Machine-learning estimates, not calculations

SiC (101̄0) (4H type) with a Ce (111) overlayer by ML-estimated r2SCAN+rVV10 (remark: this method failed its lab check) => work of interfacial separation per unit area 3.58 J/m²